Machine-learning estimates, not calculations

3C-SiC, Mo$_{C}$-v$_{C}$ pair
functional: estimated HSE06
E$_{bind}$ (Fermi level at the conduction band minimum, energy released on pairing): 2.44 eV

hexagonal GaN, As$_{Ga}$-Zn$_{Ga}$ pair
functional: ML-estimated HSE06
E$_{bind}$ (As$_{Ga}^{×}$ + Zn$_{Ga}$′ -> (As$_{Ga}$-Zn$_{Ga}$)′, energy released on pairing): 0.17 eV

corundum (Al$_{2}$O$_{3}$), Cl$_{O}$-O$_{i}$ pair
functional: estimated HSE06
E$_{bind}$ (Cl$_{O}^{•}$ + O$_{i}^{••}$ -> (Cl$_{O}$-O$_{i}$)$^{•••}$, energy released on pairing): -0.02 eV

diamond-cubic Ge, Cl$_{Ge}$-Zn$_{Ge}$ pair
functional: estimated HSE06
E$_{bind}$ (Cl$_{Ge}^{••}$ + Zn$_{Ge}$′′ -> (Cl$_{Ge}$-Zn$_{Ge}$)$^{×}$, energy released on pairing): 1.92 eV

rutile TiO$_{2}$, La$_{Ti}$-F$_{i}$ pair
functional: ML-predicted HSE06
E$_{bind}$ (La$_{Ti}^{×}$ + F$_{i}^{•}$ -> (La$_{Ti}$-F$_{i}$)$^{•}$, energy released on pairing): 0.92 eV

α-quartz SiO2 (space group P3221), Sn on Si's site next to Zn on Si's site
functional: ML-estimated HSE06
E$_{bind}$ (Sn$_{Si}^{×}$ + Zn$_{Si}^{•}$ -> (Sn$_{Si}$-Zn$_{Si}$)$^{•}$, energy released on pairing): 0.35 eV

hexagonal BN, Zr$_{B}$-O$_{i}$ pair
functional: ML-estimated HSE06
E$_{bind}$ (neutral pair from neutral constituents, energy released on pairing): 3.01 eV

beta-Ga$_{2}$O$_{3}$ (space group #12), Si$_{Ga}$-Ta$_{Ga}$ pair
functional: ML-HSE06
E$_{bind}$ (Si$_{Ga}^{•}$ + Ta$_{Ga}^{×}$ -> (Si$_{Ga}$-Ta$_{Ga}$)$^{•}$, energy released on pairing): 0.02 eV

w-AlN, B$_{Al}$-Li$_{i}$ pair
functional: estimated HSE06
E$_{bind}$ (neutral pair from neutral constituents, energy released on pairing): 0.68 eV

monoclinic HfO2 (space group P21/c), Br on O's site next to a vacancy of O
functional: estimated HSE06
E$_{bind}$ (Br$_{O}^{•}$ + v$_{O}^{•}$ -> (Br$_{O}$-v$_{O}$)$^{••}$, energy released on pairing): 0.48 eV

cubic In$_{2}$O$_{3}$, Be$_{i}$-H$_{i}$ pair
functional: surrogate HSE06
E$_{bind}$ (neutral pair from neutral constituents, energy released on pairing): -0.23 eV

monoclinic ZrO2 (space group P21/c), Mg on Zr's site next to Ni on Zr's site
functional: surrogate HSE06
E$_{bind}$ (Mg$_{Zr}$′′ + Ni$_{Zr}$′′ -> (Mg$_{Zr}$-Ni$_{Zr}$)′′′′, energy released on pairing): -0.49 eV

InGaZnO$_{4}$ (space group #10), Zr$_{Ga}$-F$_{i}$ pair, an ordered alloy
functional: ML-HSE06
E$_{bind}$ (Zr$_{Ga}^{•}$ + F$_{i}^{•}$ -> (Zr$_{Ga}$-F$_{i}$)$^{••}$, energy released on pairing): 0.12 eV

wurtzite BeO, As$_{O}$-H$_{i}$ pair
functional: ML-predicted HSE06
E$_{bind}$ (As$_{O}^{••}$ + H$_{i}^{•}$ -> (As$_{O}$-H$_{i}$)$^{•••}$, energy released on pairing): -0.9 eV

zinc-blende SiGe (space group F-43m), interstitial F next to interstitial Ni, an ordered alloy
functional: ML-HSE06
E$_{bind}$ (F$_{i}$′ + Ni$_{i}^{×}$ -> (F$_{i}$-Ni$_{i}$)′, energy released on pairing): 0.26 eV

HfSiO$_{4}$ (space group #141), Mo$_{Si}$-Na$_{i}$ pair
functional: ML-HSE06
E$_{bind}$ (Fermi level at the valence band maximum, energy released on pairing): -0.55 eV